Machine-learning estimates, not calculations

surrogate HSE06 predicts that substitutional Se on the As sublattice next to a vacant Ga site in zinc-blende GaAs [F-43m] has an association energy for Se_As(+1) + v_Ga(-3) → Se_As–v_Ga(-2) of 1.41 eV.
ML-predicted HSE06 predicts that the F_C-F_C pair in 4H-SiC has a binding energy (attraction positive) for F_C(-1) + F_C(0) → F_C–F_C(-1) of 2.27 eV.
surrogate HSE06 predicts that Li occupying one Ga site and I occupying one N site side by side in wurtzite GaN has a binding energy at E_F = the conduction band's bottom of 2.64 eV.
surrogate HSE06 predicts that the Cl_O-Sc_Al pair in corundum (Al2O3) (remark: shallow levels aren't counted) has a transition level below conduction band (-1/-2) of 0.16 eV.
surrogate HSE06 gives a single Hf vacancy adjacent to an extra Cu atom between lattice sites in monoclinic HfO2 [P21/c] a binding energy of the neutral pair of 6.87 eV.
ML-HSE06 gives a nearest-neighbor pair of a Ca_Al substitution and As on the La site in rhombohedral LaAlO3 (remark: shallow levels aren't counted) a -3/-5 ionization level above the VBM of 5.11 eV.
ML-estimated HSE06 predicts that the Sc_Si-Ni_i complex in diamond cubic Si has a complex binding energy with E_F at the conduction band's bottom of 0.24 eV.
ML-predicted HSE06 predicts that the nearest-neighbour pair of the La_Zr substitutional defect and a single F atom replacing O in zircon, ZrSiO4 has a binding energy (Fermi level at the valence band's top) of 0.21 eV.